Task: estimate the ML-r²SCAN+rVV10 with HSE06 band edges result for a Nb(110) contact to monolayer α-In2Se3 (tetrahedral In down) (remark: this method failed a lab check).
Answer: n-type Schottky barrier height 0.49 eV

Q: What does ML-DFT (r2SCAN) give for Na15Sr2Pa3S17 (space group P-1) (for T = 300 K)?
A: The phonon thermal conductivity of the isotopically pure crystal is 1.56 W m⁻¹ K⁻¹.